Formula  Space group  System  Method  m_e* [m_e]
CsRb6Cr3SnHgSe9  P-1  -  ML-r2SCAN+rVV10  8.6
Ra4Mn2S3O3  Pca2_1  -  ML-HSE06 with spin-orbit coupling where it matters, over all directions  0.44
ScMo2SbO8  I-4  -  ML-r2SCAN  2.74
Cs2PbV2O7  R-3m  -  ML-r2SCAN  4.0
KTh2(AsO4)3  C2/c  -  ML-r2SCAN  0.64
BaCd2WN4  I-42m  -  ML-r2SCAN  0.42
Na2RhF8  C2/m  -  ML-r2SCAN  23.0
KThTe2Br  P2_1/m  -  ML-r2SCAN+rVV10  1.33
InHICl  Pm  -  ML-r2SCAN+rVV10  0.46
HfFe4CuO9  P31m  -  ML-r2SCAN+U  5.1
MgHgSn2As4  I-4  -  ML-r2SCAN+rVV10  0.050
magnesium selenide  P4_2/mnm  -  ML-r2SCAN  0.237
barium hexafluororhodate(IV)  R-3m  -  ML-r2SCAN  17.3
K3Na3Np2Sc6S16  C2/c  -  ML-r2SCAN+rVV10  8.3
Rb3Tm11Te18  C2/m  -  ML-r2SCAN+rVV10  0.48
Zn2Si5O12  C2  -  ML-r2SCAN  0.54
Na2HfGeS4  P2/m  -  ML-r2SCAN  0.54
YTlSe3  R3m  -  ML-r2SCAN+rVV10  0.242
Cu4Hf7S16  R3m  -  ML-r2SCAN  0.48
LiCrSiO4  Cmcm  -  ML-r2SCAN+U  2.44
CsCaRhCl6  P-31c  -  ML-r2SCAN+rVV10  15.6
Rb3Cu2NpO6  C2/m  -  ML-r2SCAN  6.6
Ag3TeBr  P2_13  -  ML-r2SCAN+rVV10  0.202
bismuth phosphate  C2/c  -  ML-r2SCAN  1.12
Zn4In2As3Cl5  Imma  carriers: both  ML-HSE06 with spin-orbit coupling where it matters  0.236
Ca2LaTaN4  P2/m  -  ML-r2SCAN  0.32
C12H10ClSbO2Ru  P-1  -  ML-r2SCAN+rVV10  5.5
Sn3As4  P-43m  -  ML-r2SCAN  0.168
TlNa(SeO4)2  P-3m1  -  ML-r2SCAN  0.60
Cs9Rb3Bi12Pb4S32  C2/c  -  ML-r2SCAN+rVV10  0.55
HfInGe2F11  R-3  -  ML-r2SCAN+rVV10  1.38
6H-perovskite Ba3ErRu2O9  -  -  ML-r2SCAN  7.3